# Properties predicted by machine learning (not calculations)

melt-quenched amorphous 53.6HfO₂-22.9B₂O₃-15.7SiO₂-7.8Al₂O₃ (mol%) by ML-r²SCAN+rVV10 (remark: a learned potential made the glass) => density (d) 5.54 g/cm3